Surrogate-model predictions

ML-predicted r2SCAN run on Al2O3, diffusing C interstitials in charge state +2, θ-phase finished: diffusion barrier = 1.33 eV
ML-predicted r2SCAN run on ZrO2 (P21/c), Bi_int [+3], monoclinic finished: hopping barrier for long-range diffusion = 2.27 eV
ML-estimated HSE06 run on GaN (P63mc), interstitial Ag diffusion, wurtzite, charge +1 finished: migration barrier = 0.83 eV
estimated HSE06 run on BeO (P63mc), Au migration by the interstitial mechanism, wurtzite, charge 0 finished: energy barrier for diffusion (excluding formation) = 0.86 eV
ML-r2SCAN run on Ge (Fd-3m), mobile interstitial Lu in charge state +1, diamond-cubic finished: kinetic barrier to long-range diffusion = 1.5 eV
ML-estimated HSE06 run on zinc-blende InP, Lu_In-V_In pair with charge -3 finished: activation energy for migration = 1.78 eV
ML-estimated HSE06 run on HfSiO4, Ge atom at an interstitial site [+2], zircon-type finished: migration barrier = 0.74 eV
ML-r2SCAN run on SnO, vacancy-mediated As_O (V_O partner) in charge state +1, tetragonal finished: migration energy = 1.8 eV
ML-estimated r2SCAN run on Cu2O, diffusing Ti interstitials [0], cuprite finished: energy barrier for diffusion (excluding formation) = 0.87 eV
ML-predicted r2SCAN run on SiC, interstitially diffusing P in the +1 charge state, 3C finished: migration barrier = 1.87 eV
ML-predicted r2SCAN run on ZnO (P63mc), interstitial In atom carrying total charge +1, wurtzite finished: migration enthalpy = 0.77 eV
ML-r2SCAN run on ZnTe (F-43m), H migration by the interstitial mechanism, zinc-blende, charge +1 finished: diffusion barrier = 0.5 eV